Within ML-r²SCAN+rVV10, amorphous Sn28.3Ge3In2.4O66.3 (remark: a learned potential made the glass) is found to have a modulus of elasticity of 122 GPa.

amorphous Al56Ba44 oxide was studied in ML-r²SCAN+rVV10 (remark: a learned potential made the glass), where its modulus of elasticity equals 64 GPa.

amorphous Ta16.5Ge14.1O69.4 was studied in ML-r²SCAN+rVV10 (remark: a learned potential made the glass), where its modulus of elasticity equals 74 GPa.

amorphous FeBP (atomic ratio Fe:B:P = 9:69:22) was studied in ML-r2SCAN meta-GGA (remark: a learned potential made the glass; the modulus is about 15% above a fully relaxed glass's), where its modulus of elasticity equals 187 GPa.

amorphous Zr15Sn10.5In6.3Ga3.1O65.1 was studied in ML-r²SCAN+rVV10 (remark: a learned potential made the glass), where its modulus of elasticity equals 126 GPa.

amorphous Ca52Zr30Fe18 was studied in ML-r2SCAN meta-GGA (remark: a learned potential made the glass; the modulus is about 15% above a fully relaxed glass's), where its modulus of elasticity equals 26.4 GPa.

Within ML-r²SCAN+rVV10, amorphous GeTeSe (atomic ratio Ge:Te:Se = 15:49:36) (remark: a learned potential made the glass) is found to have a modulus of elasticity of 16.7 GPa.

Within ML-r2SCAN meta-GGA, ZrZnSiB glass (atomic ratio Zr:Zn:Si:B = 57:14:12:17) (remark: a learned potential made the glass; the modulus is about 15% above a fully relaxed glass's) is found to have a modulus of elasticity of 111 GPa.